Estimates, from a fitted model

# ML-estimated heat of formation [eV/atom]; ML-estimated mean atomic volume [Å³]
I2O7: -0.14, 14.4
tellurium(II) chloride: -0.51, 30
NaSrF3: -3.7, 15.0
dinickel trisulfide: -0.43, 15.3
PtCd2: -0.32, 21
La5Si3N13: -1.3, 14.0
ZrSb: -0.9, 24
La4C3: -0.40, 24
Cu2SiO4: -1.8, 10.6
CuPdSe2: -0.26, 20
Bi2Te2Pt3Br8: -0.51, 29
HoBiRuO5: -2.1, 13.3
cesium tetrafluoroaurate(III): -1.9, 20
La3O4: -3.7, 16.9
Al2CoI8: -0.67, 39
CsBiCl4: -1.5, 33
Cs2Pb3 (No. 119): -0.29, 45
Cs2ZnH4: -0.33, 22
Y4Au2O9: -2.8, 13.5
Eu2Te3O12: -1.9, 13.3
Ca2ZnB2H12O12: -1.7, 8.5
AgAl5Te8 (No. 111): -0.56, 31
Lu5Ga3: -0.60, 24
Te2SiH4O10: -1.5, 10.4
TaB12 (No. 225): -0.16, 7.5
Ti7Ni8: -0.35, 13.6
LaPb (No. 123): -0.75, 32
Zn3In6Ga2Sb2As8: -0.28, 26
H17Sb12 (No. 217): 0.19, 18.7
Li16.42Si3.8Ge0.2: -0.24, 16.0
Li6Cu8O11: -1.3, 10.1
Sm2Cl4O: -3.0, 22